Estimates for ideal, clean interfaces

Calculations on cubic HoTe(100)/tetragonal Mo5Si3(100) with estimated r2SCAN+rVV10 yield a work of separation of 2.23 J/m². With estimated r2SCAN+rVV10, we obtain for fcc Al(111)/monoclinic Pt3Si(11-1) a work of separation of 3.68 J/m².